Formula & Symmetry & Theory & Result \\
\hline
Mg2Sn & Pnma & ML-r2SCAN & intraband plasma frequency 3.11 eV \\
VMoC & P2_12_12 & ML-r2SCAN & intraband plasma frequency 3.81 eV \\
ZrAgInAl2 & Imm2 & ML-r2SCAN & intraband plasma frequency 3.46 eV \\
Al9CuAg2Pd6 & P-31m & ML-r2SCAN & intraband plasma frequency 6.45 eV \\
La2AuSb3 & Fmmm & ML-r2SCAN & intraband plasma frequency 2.49 eV \\
TaZrCu & P-6m2 & ML-r2SCAN & intraband plasma frequency 4.34 eV \\
CaRh3Ge2 & P6/mmm & ML-r2SCAN & intraband plasma frequency 5.17 eV \\
La3Rh2Cu & P2_1/m & ML-r2SCAN & intraband plasma frequency 2.72 eV \\
Ba3Sr9Cu6TeMo & C2/m & ML-r2SCAN+rVV10 & intraband plasma frequency 1.51 eV \\
ScMg3 & Fm-3m & ML-r2SCAN & intraband plasma frequency 4.64 eV \\
TiTaAsC & P-6m2 & ML-r2SCAN & intraband plasma frequency 2.53 eV \\
Sr3CaLa3Mg & P4/mmm & ML-r2SCAN & intraband plasma frequency 1.91 eV \\
GdCo3NiCu & P-6m2 & ML-r2SCAN & intraband plasma frequency 3.95 eV \\
Au2ZnSn2 & C2 & ML-r2SCAN & intraband plasma frequency 5.93 eV \\
HoZn6SbAs2Pb4 & C222 & ML-r2SCAN & intraband plasma frequency 1.85 eV \\
Ca5GaAg3Ir3 & P2_1/m & ML-r2SCAN & intraband plasma frequency 2.72 eV \\
La4Ca3 & I4/mmm & ML-r2SCAN & intraband plasma frequency 2.37 eV \\
Gd3Nb2Ge3 & Cmcm & ML-r2SCAN & intraband plasma frequency 2.04 eV \\
Sc4Ir2AgGa & R-3m & ML-r2SCAN & intraband plasma frequency 4.25 eV \\
TaGa2W & P4/mmm & ML-r2SCAN & intraband plasma frequency 5.89 eV \\
Sr2ZnGaSi2 & Pmm2 & ML-r2SCAN & unscreened plasma frequency ωp from the r²SCAN functional 3.21 eV \\
Zr4Sc6TaPd3Pt & P6/mmm & ML-r2SCAN & intraband plasma frequency 2.28 eV \\
Gd8BiSb2P3 & P4/mmm & ML-r2SCAN+rVV10 & intraband plasma frequency 2.25 eV \\
Nb5Fe8Bi5Mo12 & P1 & ML-r2SCAN & intraband plasma frequency 1.61 eV \\
Ba3CaB4Ru4 & I-4 & ML-r2SCAN & intraband plasma frequency 1.94 eV \\
Mg4ZnGa4 & I4/mmm & ML-r2SCAN & intraband plasma frequency 7.88 eV \\
Hf12Al2Ga3Sn & Amm2 & ML-r2SCAN & intraband plasma frequency 2.55 eV \\
Ca5Sc45Zn4Cu6 & I4_1/amd & ML-r2SCAN & intraband plasma frequency 1.12 eV \\
BaAu6Si & R-3m & ML-r2SCAN & intraband plasma frequency 4.47 eV \\
Ba2Au7In & P-4m2 & ML-r2SCAN & intraband plasma frequency 4.09 eV \\
Mg2AuGa2 & C2/m & ML-r2SCAN & intraband plasma frequency 5.99 eV \\
Zr3Li & Cmmm & ML-r2SCAN & intraband plasma frequency 3.62 eV \\